A machine-learned model estimated all of the following values to approximate the stated functional; they are not calculations or measurements. Some random noise has been added.

At the estimated HSE level, the neutral-interstitial binding energy for the defect in diamond-cubic Ge (Fd-3m) made by adding an extra sulfur atom between lattice sites to the dopant-decorated vacancy Se3V is 1.82 eV.
Our estimated HSE estimate of the binding energy (positive if they attract) (between neutral defects) for Li on Si's site next to Sb on Si's site in zinc-blende SiGe (F-43m, an ordered alloy) is 1.53 eV.
The estimated HSE number for the complex binding energy (energy released on pairing) for neutral pair from neutral constituents of Hf on Si's site next to Li on Si's site in diamond cubic Si (Fd-3m) is about 2.5 eV.
The estimated HSE prediction for the complex binding energy (neutral defects, energy cost of separating the pair) of a Ru interstitial defect next to a S interstitial defect in zincblende SiGe (No. 216, ordered alloy) is 0.8 eV.
The trapping energy (energy released when the neutral cluster binds one more neutral interstitial) obtained with estimated HSE for the vacancy-centred SV cluster in diamond cubic Si (Fd-3m) with an extra chlorine atom between lattice sites attached is 4.13 eV.
In the case of Ta on Ge's site next to Zr on Ge's site in zinc-blende SiGe (F-43m, an ordered alloy), the complex binding energy (> 0 is attractive) for neutral pair from neutral constituents from estimated HSE is 0.90 eV.
Our estimated HSE estimate of the sequential binding energy (energy with which the preformed neutral cluster holds one further neutral interstitial) for the defect in elemental silicon-I made by adding a single niobium interstitial to the vacancy-dopant cluster Ga3V is about 1.6 eV.
Estimated HSE predicts the pairing energy (neutral pair from neutral constituents, isolated defects minus complex) for calcium on a lattice site adjacent to sodium on a lattice site in diamond-cubic Ge to be 3.1 eV.
The E<sub>b</sub> (neutral defects, positive if bound) that estimated HSE assigns to Cd on Ge's site next to interstitial Hf in zinc-blende SiGe (F-43m, an ordered alloy) is 2.43 eV.
Method: estimated HSE; property: binding energy E_b (isolated defects minus complex) for neutral pair from neutral constituents; structure: Ru on Ge's site next to interstitial Au in diamond-cubic Ge (Fd-3m); value: about 1.71 eV.
Turning to a Bi_Si-Te_Si pair in diamond cubic Si (Fd-3m), the estimated HSE E_bind (positive means attraction) for neutral defects amounts to 0.29 eV.
The estimated HSE functional places the binding energy of the added interstitial for the complex formed when interstitial aluminum joins the vacancy-dopant cluster SbV in diamond cubic Si (Fd3̄m, cubic) (remark: all defects neutral) at about 5.6 eV.
Density functional theory with estimated HSE puts the binding energy (positive if they attract) (between neutral defects) for the complex formed by Be on a lattice site and Ag in an interstitial position (Be<sub>Si</sub>–Ag<sub>i</sub>) in silicon at about 1.7 eV.
We report the estimated HSE binding energy (positive if they attract) (between neutral defects) for Ni_Si–Cu_i in zinc-blende Si0.5Ge0.5 (long-range-ordered alloy) as about 2.0 eV.
If you need the pair binding energy (> 0 is attractive) for neutral pair from neutral constituents for the H–Al complex (H_{Ge}–Al_{Ge}) in diamond-cubic germanium, estimated HSE gives 0.7 eV.
Method: estimated HSE; property: complex binding energy (neutral defects, energy released on pairing); structure: a complex of phosphorus substituting for silicon and cadmium substituting for silicon in zincblende Si0.5Ge0.5 (F-43m, no. 216, an ordered alloy); value: about 1.4 eV.
The estimated HSE data give the incremental interstitial binding energy for the defect in diamond-cubic Ge (Fd-3m) made by adding the Ta_i defect to a single GaV defect (remark: all defects neutral) as about 2.9 eV.
If estimated HSE is used for a nearest-neighbor $\mathrm{Zr_{i}}$–$\mathrm{Na_{Ge}}$ pair in zinc-blende SiGe (F$\bar{4}$3m, atomically ordered alloy), the resulting association energy (neutral defects, energy cost of separating the pair) is 3.20 eV.
